Estimates, from a fitted model

# ML-estimated lattice thermal conductivity [W/m·K]; ML-estimated bulk modulus [GPa]; ML-estimated temperature of fusion [K]; ML-estimated mean atomic volume [Å³/atom]
LiPS2: 2.71 25 754 18.93
ZnSiSb2: 11.3 59 944 27.0
Hg0.5Zn0.5Te: 1.11 44 1110 30.6
VMnSn: 6.3 100 1375 16.44
RbNbCl6: 0.53 11 637 28.4
Nb0.8Co0.8SbRh0.2: 3.47 140 1553 18.10
NdAsTe (Pnma): 2.54 70 1806 26.5
ZrCo0.93Ir0.07Sb: 11.0 140 1941 18.60